ML-r2SCAN meta-GGA gives Al4LaNb2 in I4/mmm a bulk modulus B0 of 109 GPa.
ML-r2SCAN meta-GGA gives amorphous Sr56Ta15Mn15Al14 oxide (remark: a learned potential made the glass) a formation energy of -3.03 eV atom⁻¹.
ML-r²SCAN+rVV10 with HSE06 band edges predicts that tetragonal MnGa(110) on cubic GaAs(100) (remark: this method failed a lab check) has an Ec − EF at the interface of 1.01 eV.
ML-r²SCAN+U gives CsCu2O2Tl in P-4 (remark: without LO-TO splitting) a highest Γ-point phonon frequency of 662 cm⁻¹.
ML-r2SCAN meta-GGA gives melt-quenched amorphous MgO-doped SiO2 (4 mol% MgO) (remark: a learned potential made the glass) an estimated band gap including tail states of 5.04 eV.
ML-r²SCAN with HSE06's shift gives melt-quenched amorphous S56As22Zr13Ag9 (remark: a learned potential made the glass; this method failed a lab check) an estimated Eg (Tauc) of 1.74 eV.
ML-r2SCAN meta-GGA gives a Hf4N5(010) slab in C2/m a ΔE_CO* (r2SCAN) of -1.35 eV.
ML-r²SCAN+rVV10 predicts that an AgBa2O3(121) slab in Immm has a surface energy of 0.82 J/m2.
ML-r2SCAN meta-GGA predicts that Be7Sb16Yb in Pm has an estimated band gap Eg of 0.00 eV.
ML-r2SCAN meta-GGA predicts that a-SiO2/a-HfO2 (oxide layer: 50% Lu + 50% Rb) (remark: a learned potential made the glass; this method failed a lab check; the HfO2 is largely crystalline) has a threshold-voltage change (ΔVTH) of -1.133 V.
ML-HSE06 hybrid DFT predicts that MgPdO3 in R-3 has a high-frequency dielectric constant of 5.82.
ML-r2SCAN meta-GGA gives AlNSc2Si2Zr3 in Cmcm a formation enthalpy of -1.07 eV atom⁻¹.